# ML estimates for real and hypothetical materials

Crystal & Space group & Case & Method & Remark & Result \\
\hline
RuAs2(010) on top of MoO3(100) & - & - & ML-r2SCAN+rVV10 with HSE06 band edges & - & valence offset (film less substrate) 2.14 eV \\
HfLiCsS3 (001) & Cmcm & from the bulk band edges & ML-DFT-r2SCAN & - & ionization energy 4.85 eV \\
PdRe2O8 & C2221 & - & ML-DFT-HSE06 & - & estimated band gap 3.20 eV \\
GaPSe2S2 & P21/c & - & ML-r2SCAN+rVV10 & - & hole mass 1.46 m_e \\
MgSe/Zn0.6875Hg0.3125Te heterostructure, (001) orientation, at the in-plane lattice constant of ZnTe & - & - & ML-HSE06 + spin-orbit coupling & this method failed a lab check & electron barrier from the first layer into the second -0.44 eV \\
Sr3NbO8 & Pmmn & - & an ML model of a calculation of effective masses (r2SCAN on HSE06's structure, without spin-orbit coupling) & - & mean hole mass 4.3 mₑ \\
AlHfRhB & F-43m & - & ML-DFT-r2SCAN & - & estimated band gap 0.00 eV \\
TiS2–ML MoSSe (S side down) interface & - & - & ML-r2SCAN+rVV10 with HSE06 band edges & this method failed a lab check & electron barrier 1.40 eV \\
a-Ba0.9La0.1O1.05/InAlAs2 & - & - & ML-r2SCAN with hybrid band edges & a learned potential made the glass; this method failed a lab check & electron barrier 0.96 eV \\
TeNbOx glass (Te:Nb = 63:37) & - & - & ML-DFT-r2SCAN & a learned potential made the glass & static dielectric constant 26.1 \\
Rh2GaFe3O9 & P63/mcm & - & ML-DFT-HSE06 & - & estimated band gap 2.35 eV \\
Mo(110)–ML SnO interface & - & - & ML-r2SCAN+rVV10 & - & unrelaxed work of separation 1.73 J/m² \\
PtPdGe2 & Pmn21 & - & ML-DFT-r2SCAN & - & estimated band gap 0.00 eV \\
Au–Fe–Zr–B glass (47 at.% Au, 34 at.% Fe, 12 at.% Zr and 7 at.% B) & - & - & ML-DFT-r2SCAN & a learned potential made the glass & formation energy -0.08 eV/atom \\
Fe6MoTa2 & R-3m & - & ML-DFT-PBEsol & - & bulk modulus 257 GPa \\
B-Mg-Ba-O-N glass (cation ratio B:Mg:Ba = 40:39:21, N/(N+O) = 0.06) & - & - & ML-r2SCAN+rVV10 & a learned potential made the glass & Young's modulus 62 GPa \\
Ru3Pa & Pm-3m & - & ML-DFT-r2SCAN & - & shear modulus 92 GPa \\
In0.625Al0.375As0.6875P0.3125/AlSb0.75As0.25 heterostructure, (001) orientation, at the in-plane lattice constant of InP & - & - & ML-HSE06 + spin-orbit coupling & this method failed a lab check & hole barrier from the first layer into the second -0.57 eV \\
Sr3Sc6Sn9SbSe17 & R3 & - & ML-DFT-HSE06 & - & estimated band gap 0.05 eV \\
BiV4H2O10 & Cc & - & ML-DFT-r2SCAN & - & mean electron mass 7.9 m_e \\
Th3Gd9C8 & Pbam & - & ML-DFT-r2SCAN & - & energy of formation -0.37 eV/atom \\
BiY3O6 & R-3 & point defect Ru(Y) & an ML model of the study of a defect (r2SCAN, against HSE06's band edges) & further charges may be stable & defect's formation energy in mid-gap, under the growth that favours it 1.69 eV \\
Cu3Au(111) coating on corundum-structured Al2O3(11−20) & - & - & ML-r2SCAN+rVV10 with HSE06 band edges & - & electron barrier 3.39 eV \\
Tb2OS & R3 & - & ML-r2SCAN+rVV10 & - & shear modulus 58 GPa \\
R-3m Bi2Te2S(0001) on P42/nmc ZrO2(100) & - & - & ML-r2SCAN+rVV10 with HSE06 band edges & - & valence offset (film less substrate) 1.60 eV \\
GaSb/In0.125Ga0.875As0.25Sb0.75 heterostructure, (110) orientation, at the in-plane lattice constant of GaSb & - & - & ML-HSE06 + spin-orbit coupling & this method failed a lab check & hole barrier from the first layer into the second 0.08 eV \\
Ba3CNi4 & Fm-3m & - & ML-DFT-r2SCAN & - & shear modulus 16.8 GPa \\
Se4In6Bi7 & Im-3m & - & ML-r2SCAN+rVV10 & - & shear modulus 12.7 GPa \\
AlPtNi2 & I-4m2 & - & ML-DFT-r2SCAN & - & estimated band gap 0.00 eV \\
MgGe2Bi2 & P3m1 & - & ML-r2SCAN+rVV10 & - & energy of formation 0.01 eV/atom \\
N2Sn & P63/mmc & - & ML-r2SCAN, from the Fermi surface & - & mean plasma frequency 3.82 eV \\
β-AlGa0.5In0.5O3/β-Ga0.5Al1.5O3 heterostructure, (010) orientation, at the in-plane lattice constant of β-Ga2O3 & - & - & an ML model of a dielectric-dependent hybrid + spin-orbit coupling & this method failed a lab check & hole barrier from the first layer into the second 0.08 eV \\